Rough figures, taken from calculations and perturbed at random

| Crystal | Case | Method | Binding energy of the 0 complex [eV] |
|---|---|---|---|
| β-Ga2O3 | In-on-Ga substitution and Ti substituting for Ga on neighbouring sites | approximate HSE06 | 0.11 |